These calculated values have been blurred a little, so none is exact.

Result for a (10-11) grain boundary in Ru with C at interstitial site 3 and a vacancy at the expanded site, in a 2-fold supercell, approximate r2SCAN level, average segregation energy per defect: about -0.38 eV.
Note on PbSe(110) with a KHoS$_2$(10-14) overlayer: work per unit area to separate the interface into two free surfaces with approximate r²SCAN+rVV10 is about 0.49 J m-2.
The E$_v$(Mo$_{0.25}$W$_{0.75}$S$_2$) - E$_v$(BiOCl) obtained with approximate r²SCAN+rVV10 with HSE06 band edges for BiOCl/Mo$_{0.25}$W$_{0.75}$S$_2$ bilayer (remark: this method failed a lab check: barrier for holes) is 2.34 eV.
The approximate r2SCAN result for the E$_m$ in the (0 0 1) plane of interstitial palladium (Pd$_{\mathrm{i}}$) diffusion in rhombohedral LiTaO$_3$ (q = 0) (remark: In r2SCAN a form with the displaced host atom further from the guest, or the host further rearranged, lies up to 0.4 eV below the lowest compact form) is 0.64 eV.
For interstitial ruthenium (Ru$_{\mathrm{i}}$) diffusion in anatase TiO$_2$ (q = +2), the migration barrier for 3D diffusion at the approximate r2SCAN level of theory is about 1.54 eV.
The approximate r2SCAN prediction for the upper-bound migration barrier for 3D percolation of interstitial gold (Au$_{\mathrm{i}}$) diffusion in tetragonal SnO (q = +1) is about 2.6 eV.
Q: What is the approximate r2SCAN E$_m$ in the (0 0 1) plane for vacancy-assisted diffusion of substitutional yttrium on zirconium sites in tetragonal ZrO$_2$ (q = -5) (remark: r2SCAN's barrier changed by -0.88 eV from the smaller supercell to the larger, so it may not be converged in the cell's size; The guest and the vacancy have formal charges of one sign, so they may repel, and be kept together only by the definition; With this defect the whole of the smaller supercell can distort from the tetragonal structure, and fall in r2SCAN by 0.9 eV; The lowest form's or the saddle's largest moves, in the smaller cell and then in HSE06, add up to over 0.8 Å, so HSE06's value is less sure)? A: about 2.83 eV.
For Ti migration by the vacancy mechanism in MgO (Fm-3m, rock-salt, on Mg's site, paired with a vacancy of Mg, charge 0), approximate r2SCAN gives the highest saddle-point energy for solute jumps as about 3.17 eV.
Turning to the interface of MgSSe (Se fraction 0.5) with ZnSSe (Se fraction 0.6875) grown on GaAs(001), the approximate HSE06 + spin-orbit coupling E$_c$(ZnS$_{0.3125}$Se$_{0.6875}$) - E$_c$(MgS$_{0.5}$Se$_{0.5}$) amounts to about -0.4 eV.
For the migration barrier for 3D diffusion for vacancy-assisted diffusion of substitutional manganese on rhodium sites in Rh, the approximate r2SCAN value is about 1.8 eV.
